Values estimated by a neural network for possibly hypothetical materials (not simulated directly)

ML-r2SCAN+rVV10 run on C12H14BrZnO2 (P-1) finished: energy offset between the first and second valence bands = 0.13 eV
ML-r²SCAN run on Ag2MgSiSeS3 (Cm) finished: energy offset between the first and second valence bands = 0.21 eV
ML-r2SCAN+rVV10 run on NaInSiSe4 (I-4) finished: energy offset between the first and second valence bands = 0.21 eV
ML-r2SCAN+rVV10 run on CsRbMg2I3Cl3 (P6_3/mmc) finished: energy offset between the first and second valence bands = 0.02 eV
ML-r2SCAN+rVV10 run on C12H15BrO3 (P-1) finished: energy offset between the first and second valence bands = 0.02 eV
ML-r²SCAN run on LaYO2Se (I4mm) finished: energy offset between the first and second valence bands = 0.05 eV
ML-r²SCAN run on BaSrSc4Si2O12 (P-3m1) finished: energy offset between the first and second valence bands = 0.02 eV
ML-r²SCAN run on KAsH2 (Pmmn) finished: energy offset between the first and second valence bands = 0.30 eV
ML-r2SCAN+rVV10 run on Ba2Ca2O2TeS (P3m1) finished: energy offset between the first and second valence bands = 0.01 eV
ML-r2SCAN+rVV10 run on RbBaPS4 (Pnma) finished: energy offset between the first and second valence bands = 0.01 eV
ML-r2SCAN+rVV10 run on C2H5NaN3O3PS2 (P-1) finished: energy offset between the first and second valence bands = 0.01 eV
ML-r²SCAN run on K2Ba3Si3O10 (P-1) finished: energy offset between the first and second valence bands = 0.01 eV